Estimates for ideal, clean interfaces

ML-r2SCAN+rVV10 gives C2/m CuAl(11-2) on R3m MoS2(0001) (remark: this method failed a lab check: work of separation) a work of separation per unit area of 0.64 J/m^2.
ML-r2SCAN+rVV10 predicts that a LaOS(201) [Cmce]/LiOH(001) [P4/nmm] junction has a work of separation per unit area of 0.42 J/m^2.
ML-r2SCAN+rVV10 predicts that a CdSe(110) [F-43m]/K3Sb(0001) [P6_3/mmc] junction has a work of separation per unit area of 0.34 J/m^2.
ML-r2SCAN+rVV10 gives a V3Si(100) [Pm-3n]/As(0001) [R-3m] junction a work of separation per unit area of 2.51 J/m^2.
ML-r2SCAN+rVV10 predicts that Pnma Co2Si(001) on Fm-3m MnS(100) (remark: this method failed a lab check: work of separation) has a work of separation per unit area of 1.63 J/m^2.
ML-r2SCAN+rVV10 gives a BeTe(110) [F-43m]/PbTiO3(210) [P4mm] junction a work of separation per unit area of 0.76 J/m^2.
ML-r2SCAN+rVV10 predicts that Cc Cu2SiS3(010) on F-43m CuI(110) has a work of separation per unit area of 0.22 J/m^2.
ML-r2SCAN+rVV10 gives an InAs(110) [F-43m]/ScNbO4(110) [P2/c] junction a work of separation per unit area of 0.47 J/m^2.
ML-r2SCAN+rVV10 gives a ZrTe3(001) [P2_1/m]/TiGe2(111) [Fddd] junction a work of separation per unit area of 0.57 J/m^2.
ML-r2SCAN+rVV10 gives a PdGa(111) [P2_13]/YSi2(11-20) [P6/mmm] junction a work of separation per unit area of 2.72 J/m^2.
ML-r2SCAN+rVV10 gives a Fe3Si(111) [Fm-3m]/SrIn2P2(0001) [P6_3/mmc] junction (remark: this method failed a lab check: work of separation) a work of separation per unit area of 3.2 J/m^2.
ML-r2SCAN+rVV10 gives Pnma ZrPtGe(100) on Fm-3m PtIn2(111) a work of separation per unit area of 2.56 J/m^2.
ML-r2SCAN+rVV10 gives a PrPt2(111) [Fd-3m]/AgLaOS(001) [P4/nmm] junction (remark: this method failed a lab check: work of separation) a work of separation per unit area of 2.42 J/m^2.
ML-r2SCAN+rVV10 gives a TaB(010) [Cmcm]/TaP(101) [I4_1md] junction a work of separation per unit area of 4.54 J/m^2.
ML-r2SCAN+rVV10 predicts that a TiW(100) [Fd-3m] [bcc (100)]/TiSi(210) [Pnma] junction has a work of separation per unit area of 3.34 J/m^2.
ML-r2SCAN+rVV10 predicts that a MnAl(001) [P4/mmm]/InS(100) [Pnnm] junction (remark: this method failed a lab check: work of separation) has a work of separation per unit area of 2.03 J/m^2.
ML-r2SCAN+rVV10 predicts that a CaCrO4(101) [I4_1/amd]/CdBr2(0001) [P6_3mc] [4H polytype] junction has a work of separation per unit area of 0.28 J/m^2.
ML-r2SCAN+rVV10 gives a B13C2(01-12) [R-3m]/BaAg5(11-21) [P6/mmm] junction a work of separation per unit area of 2.75 J/m^2.
ML-r2SCAN+rVV10 gives a Ca3WO6(001) [P2_1/c]/Cu2CdSnS4(001) [I-42m] junction a work of separation per unit area of 1.07 J/m^2.
ML-r2SCAN+rVV10 gives the berlinite-type AlPO4(10−12)–Pt3Sn(111) interface (remark: this method failed a lab check: a work of adhesion's change between two substrates) an interface separation energy of 0.68 J/m^2.
ML-r2SCAN+rVV10 gives a TlAlF4(001) [P4/mmm]/CaMoO4(001) [I4_1/a] junction a work of separation per unit area of 0.32 J/m^2.
ML-r2SCAN+rVV10 predicts that an AlGaAs2(100) [P-4m2] [zincblende (110)]/UO3(110) [Pm-3m] junction has a work of separation per unit area of 1.44 J/m^2.
ML-r2SCAN+rVV10 predicts that a TmAu(100) [Pm-3m]/Co2MnGe(100) [Fm-3m] junction has a work of separation per unit area of 3.8 J/m^2.
ML-r2SCAN+rVV10 gives a SrTe(100) [Fm-3m]/CaF2(111) [Fm-3m] junction a work of separation per unit area of 0.4 J/m^2.